Surrogate-model predictions

estimated r2SCAN+rVV10 predicts that the SrPd5(10-10)/Ti5Al2C3(0001) interface has a work of separation of 5.05 J/m².